Surrogate-model predictions

Task: estimate the estimated HSE06 result for a B dopant on a Hf site complexed with a Nb dopant on a Hf site in monoclinic hafnium(IV) oxide (P2$_1$/c, monoclinic) (remark: shallow levels aren't counted).
Answer: (0/+) defect level above the top of the valence band 0.76 eV

Q: What does ML-HSE06 give for a Se dopant on a C site complexed with N in an interstitial position in 4H-carborundum (P6$_3$mc, hexagonal) (remark: shallow levels aren't counted)?
A: The (+/2+) defect level below the bottom of the conduction band is 2.96 eV.

Task: estimate the ML-predicted HSE06 result for a Li dopant on a Ga site complexed with a Si dopant on an O site in beta-gallium sesquioxide (C2/m, monoclinic) (remark: shallow levels aren't counted).
Answer: (0/2+) defect level above the top of the valence band 3.22 eV

Q: What does ML-estimated HSE06 give for a C dopant on an O site complexed with a Cu dopant on a Zr site in monoclinic zirconium(IV) oxide (P2$_1$/c, monoclinic) (remark: shallow levels aren't counted)?
A: The (3+/4+) defect level below the bottom of the conduction band is 3.18 eV.